These calculated values have been blurred a little, so none is exact

MgO (space group Fm-3m), migration of interstitial zinc, rock-salt, charge +2 by approximate r2SCAN -> activation energy for migration (in all three dimensions) 0.78 eV
bixbyite In2O3, interstitial W in charge state +6 by approximate r2SCAN (remark: r2SCAN's barrier changed by -1.14 eV from the smaller supercell to the larger, so it may not be converged in the cell's size; In r2SCAN a form with the displaced host atom further from the guest, or the host further rearranged, lies up to 1.2 eV below the lowest compact form) -> migration energy (in all three dimensions) 2.03 eV